Provenance: each value below was estimated by a machine-learned model emulating the named method, and none was calculated or measured. Some random noise has been added.

The surrogate DFT-r2SCAN result for the relaxed work of adhesion of Ti(0001) in contact with HfC(001) across an interface containing 8.4e14 atoms/cm² of Cl (remark: not checked against measurements) is about 0.1 J m-2.
Property: relaxed adhesion energy (work per area to split the interface, minimized over which surface keeps the impurity); system: the Ag(111)/LaAlO3(10-14) boundary decorated with 12.3 Mg atoms per square nanometre (remark: this method failed a lab check: a work of adhesion's change between two substrates); surrogate r²SCAN+rVV10 value: about 1.20 J m-2.
The surrogate DFT-r2SCAN functional places the work of separation for a film of Ir(001) on YVO4(100) with Ti at 0.58 monolayer coverage at the interface (remark: not checked against measurements) at 1.0 J m-2.
Note that the surrogate r²SCAN+rVV10 interfacial work of separation (both surfaces relaxed, impurity retained by the one that binds it more strongly) for TiN(001) on RuSi(110) with 5.6 Cl atoms per square nanometre trapped beneath the film (remark: this method has passed no lab check, and failed one on pairs that react) is about 1.0 J m-2.
Surrogate r²SCAN+rVV10 | Re(0001) deposited over B at 3.5 atoms per nm² on MoSi2(001) (remark: this method has passed no lab check, and failed one on pairs that react) | interfacial work of separation (both surfaces relaxed, impurity retained by the one that binds it more strongly) | about 4.53 J m-2
The surrogate r²SCAN+rVV10 result for the work of separation (relaxed, with the impurity staying on whichever surface gives the lower energy) of K(110) on rock salt-structured TaN(110) with 6.5 atoms of H per square nanometre between them (remark: this method has passed no lab check, and failed one on pairs that react) is 1.3 J m-2.
The table lists the surrogate r²SCAN+rVV10 separation energy per unit area (after relaxation, impurity kept on the side that minimizes the energy) for the In(101)/Mo-terminated Mo2B(001) interface with 3.3 F atoms per square nanometre (remark: this method has passed no lab check, and failed one on pairs that react) as about 1.86 J m-2.
For reference, the surrogate DFT-r2SCAN relaxed work of separation (cost per unit area of detaching the film, with the impurity on the more favourable face) for a film of Sn(100) on LaGaO3(120) with a sheet density of 2.7e14 Al atoms per cm² at the interface (remark: not checked against measurements) is 0.5 J m-2.
What does surrogate r²SCAN+rVV10 give for the separation energy per unit area (after relaxation, impurity kept on the side that minimizes the energy) of the Cr(110)/Ta-terminated tungsten carbide-structured TaN(0001) interface after the addition of an amount of S equivalent to 1/4 ML (remark: this method has passed no lab check, and failed one on pairs that react)? about 2.9 J m-2.
Note that the surrogate DFT-r2SCAN relaxed separation energy per unit area for Cd(0001) on CoSi(110) with S at an areal density of 3.7 nm^-2 where the two meet (remark: not checked against measurements) is about 0.5 J m-2.
If you need the relaxed interfacial work of separation for Mo2B(101) covered first with 5.0e14 atoms/cm² of C and then with Sn(100) (remark: not checked against measurements), surrogate DFT-r2SCAN gives 1.4 J m-2.
We report the surrogate r²SCAN+rVV10 separation energy per unit area (after relaxation, impurity kept on the side that minimizes the energy) for Cr(110) bonded to ZrN(110) with 11.3 S atoms per square nanometre in between (remark: this method has passed no lab check, and failed one on pairs that react) as 2.0 J m-2.
Surrogate r²SCAN+rVV10 puts the work of separation for Nb(110) on Ti-terminated Ti2AlN(0001) with 9.2 Ti atoms per square nanometre trapped beneath the film (remark: this method has passed no lab check, and failed one on pairs that react) at 3.85 J m-2.
